Formula; Symmetry; Method; Interband contribution to ε_2 at 1 eV
Co6VTa6ScB2; P1, triclinic; ML-r²SCAN; 44.2
Fe3Si2; Cmcm, orthorhombic; ML-r²SCAN; 25.2
WN; P-6m2, hexagonal; ML-r²SCAN; 19.0
RhRe11Co2Ti5Hf3; C2/m, monoclinic; ML-r²SCAN; 49.5
Al3Mn4Zr14Si11; P4/mmm, tetragonal; ML-r²SCAN; 34.3
MnGe2; P-3m1, trigonal; ML-r²SCAN; 36.0
In12TiSr3; P4/mmm, tetragonal; ML-r²SCAN; 60
Ag6Al5; P1; ML-r²SCAN; 62
Ga6RuZn; Pm-3; ML-r²SCAN; 34.9
Pt2RhLa; C2/c, monoclinic; ML-r²SCAN; 40.9
Ba3Ir4Si16; I4/mmm; ML-r²SCAN; 39.1
Al3YEu2Ba3; Imma, orthorhombic; ML-r²SCAN; 25.7
Y2NiGe; P4/mmm; ML-r²SCAN; 26.8
AuCuLi; P-6m2, hexagonal; ML-r²SCAN; 19.9
Al2GaFe2Co; P6/mmm; ML-r²SCAN; 38.6
Sr3Ti4Co4Ni2Ge3Au9; Cm, monoclinic; ML-r²SCAN; 30.8
GaInAg; F-43m, cubic; ML-r²SCAN; 29.4
In2PtCa2; I41/amd, tetragonal; ML-r²SCAN; 25.1
Au3BiGa3Sr4; Pmm2, orthorhombic; ML-r²SCAN; 21.3
Ca2SrLa3; P4/mmm, tetragonal; ML-r²SCAN; 35.8
RhNiBiSb; Pmmm; ML-r²SCAN; 36.6
Ga4CuPdSc2; P2/c, monoclinic; ML-r²SCAN; 35.0
VHf5C5; C2/m, monoclinic; ML-r²SCAN; 24.2
Ag3CaRa2O6; P4/mmm, tetragonal; ML-r²SCAN; 2.67